# Neural-network predictions for possibly hypothetical materials (not calculations)

rubidium technetium oxide (RbTcO$_{3}$) (P$\bar{1}$) was studied in ML-r2SCAN (remark: without LO-TO splitting), where its top zone-centre optical mode equals 839 cm^-1.

Within ML-r2SCAN+rVV10, Ca$_{2}$In intermetallic (R$\bar{3}$m) (remark: without LO-TO splitting) is found to have a top zone-centre optical mode of 182 cm^-1.

Within ML-r2SCAN, iron selenide (P6$_{3}$/mmc) (remark: without LO-TO splitting) is found to have a top zone-centre optical mode of 221 cm^-1.

cobalt gold telluride (CoAuTe$_{2}$) (P6$_{3}$/mmc) was studied in ML-r2SCAN (remark: without LO-TO splitting), where its top zone-centre optical mode equals 261 cm^-1.

Within ML-r2SCAN+U, GaV2MoO6 (R-3) (remark: without LO-TO splitting) is found to have a top zone-centre optical mode of 672 cm^-1.

LaTa2Si2 (I4/mmm) was studied in ML-r2SCAN (remark: without LO-TO splitting), where its top zone-centre optical mode equals 355 cm^-1.

magnesium gallate (Cmcm) was studied in ML-r2SCAN+U (remark: without LO-TO splitting), where its top zone-centre optical mode equals 719 cm^-1.

Within ML-r2SCAN, silver metaborate (P6$_{3}$/mmc) (remark: without LO-TO splitting) is found to have a top zone-centre optical mode of 1352 cm^-1.

BaAg2F8 (I-4) was studied in ML-r2SCAN (remark: without LO-TO splitting), where its top zone-centre optical mode equals 603 cm^-1.

rubidium gallium sulfide (RbGaS$_{2}$) (R$\bar{3}$c) was studied in ML-r2SCAN (remark: without LO-TO splitting), where its top zone-centre optical mode equals 413 cm^-1.

Na$_{7}$Sr$_{9}$Al$_{9}$S$_{3}$O$_{35}$ (P1) was studied in ML-r2SCAN (remark: without LO-TO splitting), where its top zone-centre optical mode equals 1070 cm^-1.

Within ML-r2SCAN, silver niobium selenide (Ag$_{4}$NbSe$_{4}$) (C2/m) (remark: without LO-TO splitting) is found to have a top zone-centre optical mode of 255 cm^-1.